Mg$_3$ZnS$_4$ (P$\bar{4}$3m, cubic), Al at the Zn position by ML-DFT-HSE06 (remark: further charges may be stable) → (0/+) level relative to the valence band maximum 4.03 eV
Cs$_2$LiAl$_3$F$_{12}$ (R$\bar{3}$m, rhombohedral), O at the F position by ML-r²SCAN with HSE06 band edges (remark: further charges may be stable) → (0/+) level relative to the valence band maximum 1.56 eV
In2RuO5 (C2/c), O vacancy by ML-DD-RSH-CAM (remark: further charges may be stable) → (0/+) level relative to the valence band maximum 1.82 eV
HgZnS$_2$ (P$\bar{4}$m2, tetragonal), Al at the Zn position by ML-DFT-HSE06 (remark: further charges may be stable) → (0/+) level relative to the valence band maximum 1.53 eV